ML estimates for known or invented materials (not simulated directly)

ML-r2SCAN predicts that Si(001) covered by LaIr5, with B segregation has an interface energy of -1.36 J/m².
ML-r2SCAN gives GaN(0001) covered by Hf2Cu an interface energy of -1.13 J/m².
ML-r2SCAN gives GaAs(110) covered by Mg2La an interface energy of -1.38 J/m².
ML-r2SCAN gives AlP(001) covered by ScGa an interface energy of -0.27 J/m².
ML-r2SCAN gives ZnS(001) covered by ZrNi2Si2 an interface energy of 0.70 J/m².
ML-r2SCAN gives Ti3Ga on GaAs(001) an interface energy of 0.15 J/m².
ML-r2SCAN predicts that β-Ga2O3(-201) covered by RhGe has an interface energy of 1.58 J/m².
ML-r2SCAN predicts that 6H-SiC(0001) covered by Zr2Cu has an interface energy of 0.85 J/m².
ML-r2SCAN predicts that GaAs(110) covered by Cr3Si has an interface energy of 2.12 J/m².
ML-r2SCAN predicts that 6H-SiC(000-1) covered by Gd3Si5 has an interface energy of 1.77 J/m².
ML-r2SCAN predicts that SiGe(001) covered by Zr5Te4 has an interface energy of 0.57 J/m².
ML-r2SCAN gives ZnO(000-1) covered by Nb3Au an interface energy of -1.21 J/m².
ML-r2SCAN predicts that CdS(10-10) covered by HfAl3 has an interface energy of 0.52 J/m².
ML-r2SCAN gives LaC2 on CdZnTe2(001) an interface energy of -0.77 J/m².
ML-r2SCAN gives c-BN(110) covered by VCoSi an interface energy of 4.31 J/m².
ML-r2SCAN gives O-terminated diamond(111) covered by MnSi an interface energy of -3.46 J/m².
ML-r2SCAN predicts that Tb on CdTe(001) has an interface energy of -1.90 J/m².
ML-r2SCAN predicts that Si(001) covered by Pd5B2 has an interface energy of 0.00 J/m².
ML-r2SCAN predicts that β-Ga2O3(001) covered by IrTe2 has an interface energy of 1.49 J/m².
ML-r2SCAN gives WP2 on ZnTe(110) an interface energy of 1.59 J/m².
ML-r2SCAN gives AlAs(001) covered by CaSi an interface energy of -0.30 J/m².
ML-r2SCAN predicts that InAlP2(001) covered by ZrZn has an interface energy of -0.47 J/m².
ML-r2SCAN gives PdSn4 on CdSe(10-10) an interface energy of 0.45 J/m².
ML-r2SCAN predicts that AlGaN2(10-10) covered by TiPdGe has an interface energy of 0.74 J/m².
ML-r2SCAN gives H-terminated diamond(111) covered by TiSb an interface energy of 0.02 J/m².
ML-r2SCAN gives Ta2Ni on CdTe(110) an interface energy of 1.12 J/m².
ML-r2SCAN predicts that α-Ga2O3(0001) covered by NbZn3 has an interface energy of 0.89 J/m².
ML-r2SCAN gives YCu2 on O-terminated diamond(110) an interface energy of -1.90 J/m².
ML-r2SCAN gives ZnTe(110) covered by PdGe an interface energy of 0.90 J/m².
ML-r2SCAN predicts that GaAs(001) covered by HfGa3 has an interface energy of 0.86 J/m².
ML-r2SCAN gives Nb5Si3 on AlAs(001) an interface energy of 1.39 J/m².
ML-r2SCAN gives diamond(110) covered by HfIr3 an interface energy of 4.25 J/m².